| crystal | space group | method | remark | top optical phonon [cm-1] |
|---|---|---|---|---|
| TiCo3 | I4/mmm, No. 139 | ML-DFT-r2SCAN | without LO-TO splitting | 291 |